Values estimated by a neural network for possibly hypothetical materials (not simulated directly).

ML-HSE06 run on BaSiB2Se6 in P1, #1, V_Si center (remark: further charges may be stable) finished: transition level above valence band (0/-1) = 1.29 eV
ML-DD-RSH-CAM run on Rb3CaPRhF9 in C2/m, #12, V_Rb center (remark: further charges may be stable) finished: transition level above valence band (0/-1) = 2.34 eV
ML-r2SCAN+rVV10 with HSE06 band edges run on CsTeSe3 in P2_1/c, #14, Sb_Se center (remark: further charges may be stable) finished: transition level above valence band (0/-1) = 0.25 eV
ML-r2SCAN with HSE06 band edges run on Sr2TiO3F2 in P4/nmm, #129, N_O center (remark: further charges may be stable) finished: transition level above valence band (0/-1) = 1.90 eV
ML-r2SCAN with HSE06 band edges run on K2Cr(H2V2O7)2·2H2O in P-1, #2, v_K center (remark: further charges may be stable) finished: transition level above valence band (0/-1) = 0.94 eV
ML-r2SCAN with HSE06 band edges run on Eu2CdGeSe2S2 in C2, Eu vacancy (remark: further charges may be stable) finished: transition level above valence band (0/-1) = 0.50 eV
ML-r2SCAN+rVV10 with HSE06 band edges run on BiGaGe2Te6 in R3, #146, V_Ga center (remark: further charges may be stable) finished: transition level above valence band (0/-1) = 0.12 eV
ML-DD-RSH-CAM run on InNbO4 in C2/c, #15, Nb_i center (remark: further charges may be stable) finished: transition level above valence band (0/-1) = 4.91 eV
ML-r2SCAN with HSE06 band edges run on BeSrGe2As4 in I-4, Be vacancy (remark: further charges may be stable) finished: transition level above valence band (0/-1) = 0.05 eV
ML-r2SCAN with HSE06 band edges run on GaP in F-43m, #216, S_P center (remark: further charges may be stable) finished: transition level above valence band (0/-1) = 2.24 eV
ML-r2SCAN with HSE06 band edges run on K8PbO6 in R-3, #148, Mo_K center (remark: further charges may be stable) finished: transition level above valence band (0/-1) = 2.61 eV
ML-DD-RSH-CAM run on LaNbO4 in C2/c, V on Nb's site (remark: further charges may be stable) finished: transition level above valence band (0/-1) = 4.24 eV